compound, symmetry, functional, Drude plasma frequency [eV]
La2YMgAl3Ga2Ir6, P1, ML-r²SCAN, 2.90
Ba3MgAl2Si9, C2/m, ML-r²SCAN, 2.73
Sr5La4MgAgPd3, P-1, ML-r²SCAN, 1.71
Si4Sn2As5Pd4Se5, P4/mbm, ML-r²SCAN, 2.34
Hf4InSnMo2, P-6m2, ML-r²SCAN, 3.57
AgBiNiPo3, Pnma, ML-r2SCAN+rVV10, 2.22
V3S2, I4/mmm, ML-r2SCAN+rVV10, 3.26
Sc2Nb4Ge3Ga3, C2/c, ML-r²SCAN, 2.21
Mo2AlSi3, P3112, ML-r²SCAN, 2.77
alpha-NdIr2Si2, -, ML-r²SCAN, 4.40
Ba2Mg6Zn3In5Pt, P-42m, ML-r²SCAN, 4.33
PdPt2Sn2, C2/m, ML-r²SCAN, 5.53